Machine-learning estimates, not calculations

With estimated DFT (r2SCAN), we obtain for Fe migration by the interstitial mechanism in SnO2 (space group P42/mnm) (rutile, charge 0) a migration barrier of 0.42 eV.
Calculations on the tin-cobalt pair (Sn_Hf–Coᵢ) in o-hafnium oxide (space group Pca2₁) with surrogate hybrid DFT (HSE06) yield a pairing energy for (Sn_Hf–Coᵢ)′′′ formed from Sn_Hf′′ + Coᵢ′ (energy cost of separating the pair) of 0.49 eV.
With surrogate hybrid DFT (HSE06), we obtain for the gallium-tin pair (Ga_P–Sn_In) in ZB indium phosphide a pairing energy for neutral defects (energy cost of separating the pair) of 1.31 eV.
Calculations on the lithium-cobalt pair (Li_Y–Coᵢ) in cubic yttrium oxide with ML-estimated hybrid DFT (HSE06) (remark: shallow levels aren't counted) yield an Ec − ε(+1/0) of 4 eV.
With ML-estimated hybrid DFT (HSE06), we obtain for the carbon-iodine pair (C_Se–I_Se) in zinc blende ZnSe (space group F4̄3m) a pairing energy for neutral defects (energy cost of separating the pair) of 2.41 eV.
With estimated hybrid DFT (HSE06), we obtain for the gallium-vacancy pair (Ga_Si–V_N) in sinoite (disilicon dinitride oxide) (remark: shallow levels aren't counted) an ε(+2/0) − Ev of 0.89 eV.
With ML-hybrid DFT (HSE06), we obtain for the silver-copper pair (Ag_Si–Cuᵢ) in diamond cubic silicon (space group Fd3̄m) a pairing energy for (Ag_Si–Cuᵢ)′ formed from Ag_Si′ + Cuᵢ× (energy cost of separating the pair) of 1.27 eV.
Calculations on interstitial cobalt (Coᵢ) diffusion in zinc blende gallium phosphide (space group F4̄3m) (+3 charge state) with surrogate DFT (r2SCAN) yield a migration barrier of 1.14 eV.
With ML-estimated hybrid DFT (HSE06), we obtain for migration of the Cr_C–V_C pair in diamond-cubic carbon (space group Fd3̄m) (+2 charge state) a migration barrier of 8.27 eV.
Calculations on the sulfur-tantalum pair (S_N–Ta_Ga) in wurtzite gallium nitride with estimated hybrid DFT (HSE06) (remark: shallow levels aren't counted) yield an Ec − ε(+2/+1) of 1.08 eV.
Calculations on the chlorine-copper pair (Cl_As–Cuᵢ) in ZB gallium arsenide with estimated hybrid DFT (HSE06) yield a pairing energy for (Cl_As–Cuᵢ)••• formed from Cl_As•• + Cuᵢ• (energy cost of separating the pair) of -0.44 eV.
Calculations on interstitial iron (Feᵢ) diffusion in ordered ferroelectric HZO (space group Pc) (neutral) with ML-DFT (r2SCAN) yield a migration barrier of 1.59 eV.
With ML-predicted DFT (r2SCAN), we obtain for interstitial iron (Feᵢ) diffusion in wurtzite zinc oxide (space group P6₃mc) (+1 charge state) a migration barrier of 0.51 eV.
With ML-hybrid DFT (HSE06), we obtain for N on C's site next to Zn on C's site in 3C-SiC (space group F-43m) a pairing energy for (N_C–Zn_C)•• formed from N_C• + Zn_C• (energy cost of separating the pair) of 0.03 eV.
Calculations on the magnesium-vacancy pair (Mg_Al–V_Al) in B3 aluminum arsenide with ML-hybrid DFT (HSE06) (remark: shallow levels aren't counted) yield an ε(-1/-2) − Ev of 1.01 eV.
With ML-estimated hybrid DFT (HSE06), we obtain for Sb migration by the interstitial mechanism in YF3 (space group Pnma) (orthorhombic, charge +3) a migration barrier of 1.63 eV.
With surrogate hybrid DFT (HSE06), we obtain for the hafnium-manganese pair (Hf_In–Mnᵢ) in bixbyite indium oxide a pairing energy for neutral defects (energy cost of separating the pair) of 0.04 eV.
Calculations on interstitial fluorine (Fᵢ) diffusion in fcc iridium (space group Fm3̄m) with ML-estimated DFT (r2SCAN) yield a migration barrier of 1.13 eV.
With surrogate hybrid DFT (HSE06), we obtain for a lanthanum dopant on a germanium site complexed with interstitial vanadium in zinc blende SiGe (an ordered alloy) (remark: shallow levels aren't counted) an ε(+1/0) − Ev of 0.61 eV.
With surrogate hybrid DFT (HSE06), we obtain for F on N's site next to a vacancy of B in h-BN (space group P63/mmc) a pairing energy for Fermi level at the valence band maximum (energy cost of separating the pair) of 3.37 eV.
Calculations on the carbon-oxygen pair (C_O–O_Si) in α-quartz silica with ML-estimated hybrid DFT (HSE06) yield a pairing energy for (C_O–O_Si)′′ formed from C_O′ + O_Si′ (energy cost of separating the pair) of 3.72 eV.
With surrogate DFT (r2SCAN), we obtain for migration of the Li_N–V_N pair in WC-type tantalum nitride (space group P6̄m2) a migration barrier of 4.22 eV.
With ML-predicted DFT (r2SCAN), we obtain for Re migration by the interstitial mechanism in Ga2O3 (space group C2/m) (β-phase, charge +3) a migration barrier of 1.37 eV.
Calculations on Fe on Al's site next to interstitial N in wurtzite AlN (space group P63mc) with ML-estimated hybrid DFT (HSE06) yield a pairing energy for (Fe_Al–Nᵢ)′′′′ formed from Fe_Al′ + Nᵢ′′′ (energy cost of separating the pair) of -0.54 eV.
Calculations on interstitial manganese (Mnᵢ) diffusion in zinc blende boron arsenide (space group F4̄3m) (+1 charge state) with ML-hybrid DFT (HSE06) yield a migration barrier of 1.73 eV.
With ML-DFT (r2SCAN), we obtain for migration of the Ba_Al–V_Al pair in θ-alumina (space group C2/m) (-4 charge state) a migration barrier of 2.99 eV.
Calculations on the niobium-selenium pair (Nb_Be–Se_O) in wurtzite beryllium oxide with ML-predicted hybrid DFT (HSE06) (remark: shallow levels aren't counted) yield an ε(0/-1) − Ev of 7.36 eV.
Calculations on the chlorine-magnesium pair (Cl_O–Mg_Ti) in rutile (titanium dioxide) with ML-hybrid DFT (HSE06) yield a pairing energy for Fermi level at the host's own trapped hole's level (energy cost of separating the pair) of 0.78 eV.
With ML-hybrid DFT (HSE06), we obtain for Hf on Si's site next to interstitial Fe in beta-Si3N4 (space group P63/m) a pairing energy for (Hf_Si–Feᵢ)•• formed from Hf_Si× + Feᵢ•• (energy cost of separating the pair) of 0.46 eV.
Calculations on migration of the C_O–V_O pair in tetragonal tin monoxide (space group P4/nmm) (-2 charge state) with ML-estimated DFT (r2SCAN) yield a migration barrier of 2.49 eV.
Calculations on the niobium-manganese pair (Nb_Si–Mnᵢ) in hafnium silicate (space group I4₁/amd) with surrogate hybrid DFT (HSE06) yield a pairing energy for (Nb_Si–Mnᵢ)′′ formed from Nb_Si′ + Mnᵢ′ (energy cost of separating the pair) of 0.82 eV.
Calculations on interstitial tantalum (Taᵢ) diffusion in zinc blende cadmium telluride (space group F4̄3m) (+1 charge state) with surrogate DFT (r2SCAN) yield a migration barrier of 1.1 eV.